These calculated values have been blurred a little, so none is exact.

The approximate r²SCAN shift of the band offsets (AlAs less GaAs) for B in place of Al or Ga at the interface of AlAs on GaAs(001) (1.56×10¹⁴ per cm²) is -0.01 eV.
Note that the approximate r²SCAN solute-vacancy binding energy (positive if they attract) for Nb migration by the vacancy mechanism in Ta (Im-3m, bcc, on Ta's site, paired with a vacancy of Ta) is about 0.02 eV.
If approximate r²SCAN (VASP, on a learned potential's structure, cutoff ev: 450, mesh ang: 32, semicore: True) is used for the Σ7(123) grain boundary of Mo with one O atom added in cavity no. 1, the resulting segregation energy per defect is -2.32 eV.
For C on O's site next to N on O's site in α-Al2O3 (R-3c), we find the approximate HSE06 binding energy (positive if they attract) (between neutral defects) to be 2.64 eV.
For the valence offset (film less substrate) of R-3m GeSb2Te4(0001) on Fd-3m Si(111), approximate r²SCAN+rVV10 with HSE06 band edges yields 0.39 eV.
The approximate r²SCAN+rVV10 with HSE06 band edges electron barrier from the lower sheet into the upper for the 2D heterostructure PdS2/MoSTe is -0.6 eV.
Question: For R-3 CrCl3(0001) on a Fm-3m Na2O(111) substrate, what is the work of separation in approximate r²SCAN+rVV10? Answer: 0.4 J/m².
For the segregation energy (from the interior of GaN) of interfacial Sn occupying Al or Ga lattice sites in the Al0.25Ga0.75N/GaN(0001) heterostructure (2.85·10¹⁴ at./cm²), approximate r²SCAN yields about 0.08 eV.
This section concerns La on Zr's site next to N on O's site in HfZrO4 (Pc, an ordered alloy) (remark: the host may rearrange around La_Zr–N_O(+6); La_Zr–N_O(+6) may not be converged), whose metastable transition level below conduction band (+6/+5) in approximate HSE06 is 4.37 eV.
According to approximate r²SCAN, the migration barrier (within the (1 0 0) plane) for lithium interstitial migration in monoclinic HfO2 (P21/c, No. 14, +1 charge state) equals 1.3 eV.
For reference, the approximate HSE06 binding energy (positive if they attract) (between neutral defects) for the aluminum–lithium complex (AlZn–LiZn) in cubic ZnSe is 2.78 eV.
With the approximate r²SCAN+rVV10 functional, the work of separation for the W(110)–B-terminated Ta2B(001) interface works out to 6.29 J/m².
Within the approximate r²SCAN (VASP, unrelaxed, k points: 4, spin orbit: False) approximation, the segregation energy from the bulk for C substituting for Si in atomic layer 1 of the interface between amorphous Hf0.50Si0.50 and Si (site 2, coordinated by 3 Hf and 3 Si, sample 3) takes the value -0.76 eV.
In approximate LDA (VASP, on a learned potential's structure, mesh ang: 32), the segregation energy per defect associated with a (10-11) grain boundary in Ru with C in hole 2 and C in hole 3 is -0.2 eV.
The approximate HSE06 prediction for the transition level above valence band (+2/+1) of Y on Hf's site next to Y on Zr's site in HfZrO4 (Pc, an ordered alloy) (remark: the host may rearrange around Y_Hf–Y_Zr(+2); the host may rearrange around Y_Hf–Y_Zr(+1)) is 0.1 eV.
